Estimates for ideal, clean interfaces

CrB-type TaB (010) with a trigonal NiTe2 (0001) overlayer
functional: ML-estimated r2SCAN+rVV10
ideal work of separation (W_sep): 3.01 J/m2

monoclinic NbTe2 (10-1) with a rhombohedral MoB2 (01-12) overlayer
functional: ML-estimated r2SCAN+rVV10
ideal work of separation (W_sep): 1.39 J/m2

rhombohedral NdAlO3 (01-12) with an orthorhombic CaAg (010) overlayer
functional: ML-estimated r2SCAN+rVV10
remark: this method failed a lab check: work of separation
ideal work of separation (W_sep): 1.47 J/m2

cubic GaP (110) with a β-DyH2 (111) overlayer
functional: ML-estimated r2SCAN+rVV10
remark: this method failed a lab check: work of separation
ideal work of separation (W_sep): 1.41 J/m2

cubic TiIr3 (111) with a body-centered cubic Nb (111) overlayer
functional: ML-estimated r2SCAN+rVV10
ideal work of separation (W_sep): 4.63 J/m2

CsCl-type TiTc (100) with an orthorhombic FeB (110) overlayer
functional: ML-estimated r2SCAN+rVV10
ideal work of separation (W_sep): 4.75 J/m2

cubic ThO2 (110) with a bcc Cs (110) overlayer
functional: ML-estimated r2SCAN+rVV10
remark: this method failed a lab check: work of separation
ideal work of separation (W_sep): 0.43 J/m2

Fm-3m Pt(111) on P-3m1 SiTe2(0001)
functional: ML-estimated r2SCAN+rVV10
ideal work of separation (W_sep): 1.96 J/m2

P63/mmc AuSn(10-11) on Immm V3B4(001)
functional: ML-estimated r2SCAN+rVV10
ideal work of separation (W_sep): 3.05 J/m2

monoclinic MgV2O6 (001) with a cubic GaN (100) overlayer
functional: ML-estimated r2SCAN+rVV10
ideal work of separation (W_sep): 2.59 J/m2

Pm-3m ZrRh3(100) on P6/mmm HfB2(0001)
functional: ML-estimated r2SCAN+rVV10
ideal work of separation (W_sep): 6.45 J/m2

rhombohedral RbDyO2 (0001) with a hexagonal Re (10-10) overlayer
functional: ML-estimated r2SCAN+rVV10
remark: this method failed a lab check: work of separation
ideal work of separation (W_sep): 0.48 J/m2

cubic KBr (100) with a hexagonal Tb (0001) overlayer
functional: ML-estimated r2SCAN+rVV10
remark: this method failed a lab check: work of separation
ideal work of separation (W_sep): 0.3 J/m2

cubic LaS (100) with a L12 ThRh3 (100) overlayer
functional: ML-estimated r2SCAN+rVV10
ideal work of separation (W_sep): 2.97 J/m2

tetragonal Hf5Te4 (110) with a tetragonal Ta2Ni (101) overlayer
functional: ML-estimated r2SCAN+rVV10
ideal work of separation (W_sep): 2.31 J/m2

P4/nmm SnO(001) on Pnma CaZrO3(100)
functional: ML-estimated r2SCAN+rVV10
ideal work of separation (W_sep): 0.46 J/m2

monoclinic ZrS3 (001) with a cubic YSb (100) overlayer
functional: ML-estimated r2SCAN+rVV10
remark: this method failed a lab check: work of separation
ideal work of separation (W_sep): 0.38 J/m2

rhombohedral Bi (0001) with a cubic CoSi2 (111) overlayer
functional: ML-estimated r2SCAN+rVV10
ideal work of separation (W_sep): 0.83 J/m2

C2/m Ta2Te3(20-1) on Cmcm Zr3AlN(021)
functional: ML-estimated r2SCAN+rVV10
ideal work of separation (W_sep): 1.59 J/m2

pyrite-type PdAs2 (111) with a MgCu2-type ScNi2 (111) overlayer
functional: ML-estimated r2SCAN+rVV10
ideal work of separation (W_sep): 3.73 J/m2

Sn (100)/rutile-structured IrO2 (101) stack
functional: ML-estimated r2SCAN+rVV10
remark: this method has passed no lab check, and failed one on pairs that react
separation work: 2.09 J/m2

Pmmn Cu3Al(001) on Pnnm NiSb2(010)
functional: ML-estimated r2SCAN+rVV10
ideal work of separation (W_sep): 1.59 J/m2

half-Heusler NbFeSb (110) with a cubic ZnGa2O4 (110) overlayer
functional: ML-estimated r2SCAN+rVV10
ideal work of separation (W_sep): 2.28 J/m2

I4/mmm MoSi2(110) on Fm-3m PbTe(111)
functional: ML-estimated r2SCAN+rVV10
remark: this method failed a lab check: work of separation
ideal work of separation (W_sep): 1.13 J/m2

hexagonal Zr5Al3C (0001) with a cubic NiAl (110) overlayer
functional: ML-estimated r2SCAN+rVV10
ideal work of separation (W_sep): 3.22 J/m2

AlB2-type ThNi2 (0001) with a tetragonal SrNb4O6 (001) overlayer
functional: ML-estimated r2SCAN+rVV10
ideal work of separation (W_sep): 1.68 J/m2

monoclinic ZnAs2 (100) with a tetragonal NbAs (001) overlayer
functional: ML-estimated r2SCAN+rVV10
remark: this method failed a lab check: work of separation
ideal work of separation (W_sep): 2.03 J/m2

orthorhombic Zr3AlN (001) with a cubic YH2 (111) overlayer
functional: ML-estimated r2SCAN+rVV10
ideal work of separation (W_sep): 1.97 J/m2

tetragonal CdZnTe2 (112) [zincblende (110)] with a fcc Cu (111) overlayer
functional: ML-estimated r2SCAN+rVV10
remark: this method failed a lab check: work of separation
ideal work of separation (W_sep): 1.2 J/m2

tetragonal Zn3P2 (100) with a half-Heusler TmNiSb (110) overlayer
functional: ML-estimated r2SCAN+rVV10
ideal work of separation (W_sep): 1.71 J/m2

Pm-3m PdCu3(110) on Cmcm NaAlF4(010)
functional: ML-estimated r2SCAN+rVV10
remark: this method failed a lab check: work of separation
ideal work of separation (W_sep): 0.53 J/m2

orthorhombic SrSn (010) with a cubic Nb3Sn (110) overlayer
functional: ML-estimated r2SCAN+rVV10
ideal work of separation (W_sep): 1.57 J/m2